ML-HSE06 predicts that NaSiSbSO₃ in R-3 has an estimated bandgap of 3.57 eV. ML-r2SCAN gives amorphous Co₅₆Nb₂₆B₁₈ (remark: a learned potential made the glass) a material density of 8.47 g/cm³. ML-r2SCAN with HSE06 band edges gives selenium replacing sulfur in ZnMg₂S₃ in Cc (in the growth that favours it most) (remark: further charges may be stable) a formation energy for EF in the middle of the band gap of 0.20 eV. ML-r2SCAN with HSE06 band edges gives Mn on Zr's site in BaZrO3 in Pm-3m (in the growth that favours it most) (remark: further charges may be stable) a formation energy for EF in the middle of the band gap of 0.78 eV. an ML model of a dielectric-dependent hybrid+SOC predicts that LaAl₀.₂₅Sc₀.₇₅O₃/KNbO₃ grown on Ba₀.₅Pb₀.₅TiO₃(001) (remark: this method failed a lab check) has a VBO (LaAl₀.₂₅Sc₀.₇₅O₃ − KNbO₃) of -0.04 eV. ML-HSE06 gives yttrium replacing cadmium in GaCdPS in R3m (remark: further charges may be stable) an E(+1/0) - E_VBM of 2.13 eV. ML-r2SCAN predicts that Ni₃CoV₂Mn₂Sb₄ in P1 has a K0 of 120 GPa. ML-r2SCAN+rVV10 gives Ge₄As₂Te₇ (0001) [R-3m]/NbRh₃ (111) [Pm-3m] (remark: this method failed a lab check) a work of separation of 2.11 J/m^2. ML-r2SCAN+rVV10 gives Ag₂BaSnSe₄ (010) [I222]/AuSn₄ (010) [Ccce] (remark: this method failed a lab check) a work of separation of 0.56 J/m^2. ML-r2SCAN+rVV10 gives SnIn₂F₆(02-21) surface in R3 a surface energy σ of 0.25 J/m^2. ML-RPBE gives GeRh₅Se(001) surface in P4/mmm a RPBE Ead(CO) of -1.74 eV. ML-r2SCAN gives amorphous Al₀.₉La₀.₁O₁.₁₄₇N₀.₂₃₅ (remark: a learned potential made the glass) an energy of formation of -2.82 eV per atom. ML-r2SCAN gives the HfIr₃/ZnS (110) interface an interface energy of 0.89 J/m^2. ML-r2SCAN+D3 predicts that amorphous As₂₇S₇₃ (remark: a learned potential made the glass) has an energy of formation of 0.00 eV per atom. ML-r2SCAN gives amorphous Al49Si35Y16 oxide (remark: a learned potential made the glass) an energy of formation of -3.16 eV per atom. ML-HSE06 gives Y₁₀SbAsS₈ in Immm an estimated bandgap of 0.00 eV. ML-r2SCAN gives RaAlF5 in C2/c an effective mass of electrons of 0.49 m₀. ML-r2SCAN+rVV10 predicts that Rh₂BaSb₂(021) surface in C2/c has a surface energy σ of 0.97 J/m^2. ML-r2SCAN+rVV10 gives Ca₂In₃BIr in P1 a K0 of 64 GPa. ML-r2SCAN, quasi-harmonic to first order predicts that PrCa₂B₄ in Immm has a direction-averaged linear expansion coefficient αL(300 K) computed with the r2SCAN functional of 11.0 ppm/°C. ML-r2SCAN gives PbBiZrMg₂₂Y₆ in R-3m a Drude plasma energy ħΩ_p of 2.61 eV. ML-r2SCAN with HSE06 band edges predicts that antisite selenium on the tellurium sublattice in LiAg₃SeTe in I2₁3 (in the growth that favours it most) (remark: further charges may be stable) has a formation energy for EF in the middle of the band gap of 0.03 eV. an ML model of a dielectric-dependent hybrid+SOC gives β-Al₀.₇₅In₀.₂₅GaO₃/β-(Al₀.₇₅Ga₀.₂₅)₂O₃ grown on β-In₀.₂₅Ga₁.₇₅O₃(001) (remark: this method failed a lab check) a CBO (β-Al₁.₅Ga₀.₅O₃ − β-Al₀.₇₅In₀.₂₅GaO₃) of 0.74 eV. ML-r2SCAN+rVV10 predicts that Fe (110) on V-terminated VB₂ (0001) (aluminium diboride type) (remark: this method failed a lab check) has a work of separation of 5.34 J/m^2.